Surrogate-model predictions for real and hypothetical materials

With ML-DFT-r2SCAN, we obtain for Zn16Be7GeS24 (512) [Imm2, #44] a surface formation energy of 0.56 J/m^2.